Surrogate-model predictions

Q: What does surrogate r2SCAN+rVV10 give for hexagonal Ru(10-10) covered by orthorhombic Ta3S2(010)?
A: The interfacial work of separation is 1.8 J m-2.

Task: estimate the surrogate r2SCAN+rVV10 result for trigonal SiO2(10-11) covered by hexagonal V2AlC(0001) (remark: this method failed a lab check: work of separation).
Answer: interfacial work of separation 3.3 J m-2

Task: estimate the surrogate r2SCAN+rVV10 result for 1T'-MoTe2(001) covered by hexagonal Ti2GaC(0001).
Answer: interfacial work of separation 2.4 J m-2

Task: estimate the surrogate r2SCAN+rVV10 result for Cmcm ZrSi(010) on Pna21 ZnGeN2(100) (remark: this method failed a lab check: work of separation).
Answer: interfacial work of separation 2.3 J m-2

Task: estimate the surrogate r2SCAN+rVV10 result for hexagonal Tb(10-10) covered by orthorhombic FeB(210).
Answer: interfacial work of separation 3.6 J m-2

Task: estimate the surrogate r2SCAN+rVV10 result for cubic ScPdSb(100) covered by cubic BP(100).
Answer: interfacial work of separation 2.5 J m-2

Q: What does surrogate r2SCAN+rVV10 give for cubic CeO2(110) covered by cubic ScB12(110) (remark: this method failed a lab check: work of separation)?
A: The interfacial work of separation is 2.7 J m-2.

Q: What does surrogate r2SCAN+rVV10 give for Pm-3m Ti3InN(100) on Fm-3m BaS(100) (remark: this method failed a lab check: work of separation)?
A: The interfacial work of separation is 0.9 J m-2.